crystal; space group; system; theory; remark; result
amorphous SiO₂/HfO₂ interface with 3.6×10¹⁴ mercury atoms per cm² added as an oxide layer; -; -; ML-r2SCAN; "a learned potential made the glass; this method failed a lab check; the HfO2 is largely crystalline"; ΔVT -0.661 V
β-Al₀.₇₅In₀.₂₅GaO₃/β-Al₁.₅In₀.₂₅Ga₀.₂₅O₃ heterojunction grown on β-Al₁.₅In₀.₂₅Ga₀.₂₅O₃(001); -; -; an ML model of a dielectric-dependent hybrid + spin-orbit coupling; this method failed a lab check; valence band offset (β-Al₀.₇₅In₀.₂₅GaO₃ relative to β-Al₁.₅In₀.₂₅Ga₀.₂₅O₃) 0.27 eV
orthorhombic SnGa₄S₇; Pmn2₁; S-on-Ga antisite (S_Ga); ML-HSE06; further charges may be stable; charge-state transition level (0/+) referenced to the VBM 0.89 eV
Ge in W at 600 K; -; -; ML-r2SCAN; -; Gibbs energy of GB segregation -1.51 eV
tetragonal ZnV₂Mo; P4₂/mmc; (211) slab; ML-r2SCAN; -; work function φ 4.11 eV
monoclinic AuAg₃Nb₁₆Zr₂; C2/m; -; ML-r2SCAN; -; ħω_p 3.32 eV
YSbO4; C2/c; interstitial P; an ML model of the study of a defect (r2SCAN, against HSE06's band edges); further charges may be stable; ΔHf of the defect at EF = E_VBM + Eg/2 in its most favorable growth limit 3.58 eV
P-3m1 ZrTe2(0001) on C2/m Y2Si2O7(110); -; -; ML-r2SCAN+rVV10; this method failed a lab check; interfacial work of separation 0.33 J/m²
triclinic MoVMn₂Mg₂Ca₂O₁₂; P1; 300 K; ML-r2SCAN+U; -; phonon thermal conductivity of the isotopically pure crystal 4.0 W m⁻¹ K⁻¹
Ir(110)/1L-MoSSe (Se side down) contact; -; -; ML-r2SCAN+rVV10 with HSE06 band edges; this method failed a lab check; Schottky barrier to the conduction band 0.99 eV
rhombohedral V₂NiRaO₇; R3; -; ML-r2SCAN; -; effective mass of a hole (m*h) 7.6 m₀
orthorhombic CoMnGe; Cmcm; (001) slab; ML-r2SCAN; -; work function φ 4.26 eV
cubic Th₂CuS₄; Fd-3m; (331) slab; an ML model of the study of adsorption in HSE06 (starting from r2SCAN's structures); -; adsorption energy E_ads of O at the HSE06 level -1.49 eV
tetragonal Zn₃La₂Ba; P4/mmm; -; ML-r2SCAN; -; predicted Eg 0.00 eV
orthorhombic Sn₃Ga₁₆V₈Se₂₁S₁₄; Fmmm; -; ML-r2SCAN; -; electronic contribution to the dielectric constant from r2SCAN 8.6
Sb(0001) on Ru-ended RuSi(111) (caesium chloride structure); -; -; ML-r2SCAN+rVV10; this method failed a lab check; interfacial work of separation 1.37 J/m²
WReC; P63mc; -; ML-r2SCAN; -; predicted Eg 0.00 eV
monoclinic Cu₆Si₃SnHg₃Se₁₃; Cm; (221) slab; ML-r2SCAN; -; IP 5.14 eV
crystalline Au3V on amorphous Al2O3; -; -; ML-r2SCAN; "a learned potential made the glass; this method failed a lab check"; metal gate effective work function 4.76 eV
amorphous Al0.5Zn0.5O0.76P0.33 on GaN; -; -; ML-r2SCAN with hybrid band edges; "a learned potential made the glass; this method failed a lab check"; conduction band offset (Al₀.₅Zn₀.₅O₀.₇₆P₀.₃₃ relative to GaN) 1.19 eV
Nb5VW4; P4/mmm; neutral V vacancy, V-rich; ML-r2SCAN; -; formation energy 2.52 eV
tetragonal Ca₂Sb; I4/mmm; neutral Ca vacancy (V_Ca), in the calcium-rich limit; ML-r2SCAN+rVV10; -; formation energy 0.94 eV
triclinic CsNa₇P₈H₃₂C₈O₂₄; P1; -; ML-r2SCAN+rVV10; -; effective mass of a hole (m*h) 20.5 m₀
amorphous Ga40S36Te17Se7; -; -; ML-r2SCAN+rVV10; a learned potential made the glass; E_form -0.53 eV/atom
Tl on GaN(000-1); -; -; ML-r2SCAN; -; interfacial energy 1.64 J/m²
TiAlN₂(001) [rock salt (100)]/CaTa₄O₁₁(11-20) interface; -; -; ML-r2SCAN+rVV10 with HSE06 band edges; this method failed a lab check; Schottky barrier to the conduction band 0.64 eV
monoclinic In₆P₁₀O₂₃; Cm; -; ML-HSE06; -; predicted Eg 2.52 eV
In₀.₈₁₂₅Al₀.₁₈₇₅As/Al₀.₅₆₂₅Ga₀.₄₃₇₅As₀.₄₃₇₅Sb₀.₅₆₂₅ heterojunction grown on Zn₀.₅₆₂₅Cd₀.₄₃₇₅Se(001); -; -; ML-HSE06 + spin-orbit coupling; this method failed a lab check; valence band offset (In₀.₈₁₂₅Al₀.₁₈₇₅As relative to Al₀.₅₆₂₅Ga₀.₄₃₇₅As₀.₄₃₇₅Sb₀.₅₆₂₅) -0.27 eV
hexagonal FeSrOS; P6₃mc; -; ML-r2SCAN and HSE06; -; static εr 9.8
La4Zr24Cu2Ni7; C2/m; (10-1) surface; ML-r2SCAN; -; surface energy γ 1.55 J/m²
La3CuGeSe7; P63; Sb on Ge's site; ML-HSE06; further charges may be stable; charge-state transition level (0/+) referenced to the VBM 1.26 eV
amorphous Al₂Hf₂O₇–1L-MoSe₂ interface; -; -; ML-r2SCAN with hybrid band edges; "a learned potential made the glass; this method failed a lab check"; conduction band offset (Al₂Hf₂O₇ relative to MoSe₂) 1.94 eV